Machine-learning estimates, not calculations

estimated r2SCAN+rVV10 predicts that Fm-3m Ar(110) on Pna21 MgSiN2(010) has an ideal work of separation (W_sep) of 0.16 J/m^2.
estimated r2SCAN+rVV10 gives cubic Cu3Au (111) on top of α-Po (100) an ideal work of separation (W_sep) of 1.25 J/m^2.
estimated r2SCAN+rVV10 gives P63/mmc TlInS2(0001) on P63mc PbI2(0001) [4H polytype] an ideal work of separation (W_sep) of 0.18 J/m^2.
estimated r2SCAN+rVV10 predicts that monoclinic Al2O3 (100) on top of cubic KZnF3 (100) has an ideal work of separation (W_sep) of 1.52 J/m^2.